Q: What does ML-r2SCAN+rVV10 give for Au(111) bonded to B-ended ScB2(11−21) (aluminium diboride structure) (remark: this method failed a lab check)?
A: The work of separation (WoS) is 2.83 J m⁻².

Q: What does ML-r²SCAN give for Hf2Ga3 on CdS(10-10)?
A: The energy per unit interface area is 0.18 J m⁻².

Q: What does ML-r2SCAN+rVV10 give for F2 O2 Pd1(1 0 0) (P-1, no. 2)?
A: The VBM depth below vacuum is 7.53 eV.

Task: estimate the ML-r²SCAN result for Ag1 Pd2 Ti1 (Amm2, no. 38).
Answer: ħω_p 3.61 eV

Q: What does ML-r²SCAN give for Zn9Sn25Ir10Au6 (P-3m1)?
A: The shear modulus μ is 33.8 GPa.

Q: What does ML-r2SCAN+rVV10 give for MnSb(10-10) (P63/mmc) deposited on CaO2(001) (I4/mmm) (remark: this method failed a lab check)?
A: The work of interfacial separation is 1.33 J m⁻².

Q: What does an ML model of the study of a defect (r2SCAN+rVV10, against HSE06's band edges) give for a Fe dopant on a Mg site (FeMg) in chalcopyrite MgGeSb2 (remark: further charges may be stable)?
A: The mid-gap defect formation energy in the most favourable chemical-potential limit is 1.28 eV.

Task: estimate the ML-r2SCAN+rVV10 with HSE06 band edges result for Rh(001) bonded to BaWO4(101) (scheelite structure).
Answer: n-SBH 2.55 eV

Task: estimate the ML-r²SCAN result for B1 Y1 (Cmcm, no. 63).
Answer: orientation-averaged linear expansion coefficient α(300 K) 8.4 ×10⁻⁶ K⁻¹

Task: estimate the ML-r2SCAN+rVV10 result for glassy indium tungsten zinc oxide (W/(In+W+Zn) = 0.28, Zn/(In+W+Zn) = 0.16) (remark: a learned potential made the glass).
Answer: gravimetric density 6.77 g/cc

Q: What does ML-r²SCAN give for Hg3 Mg8 Ru1 Te12 (Pc, no. 7)?
A: The shear modulus μ is 13.2 GPa.

Q: What does ML-DD-RSH-CAM with spin-orbit coupling give for Cd5 S8 Se1 Y2 (P-1, no. 2)?
A: The estimated energy band gap is 2.09 eV.

Q: What does ML-r2SCAN+U give for BaV2(P2O7)2 (C2/c)?
A: The estimated energy band gap is 1.57 eV.

Task: estimate the ML-r²SCAN result for RbHo2Cu3S5 (Cmcm) (remark: without LO-TO splitting).
Answer: maximum zone-center phonon frequency (no LO-TO splitting) 349 1/cm

Task: estimate the ML-r²SCAN result for ScTi2Al4 (I4/mmm).
Answer: ħω_p 3.13 eV

Task: estimate the ML-r2SCAN+rVV10 result for AlSb(110) (F-43m) deposited on CaO(100) (Fm-3m) (remark: this method failed a lab check).
Answer: work of interfacial separation 0.61 J m⁻²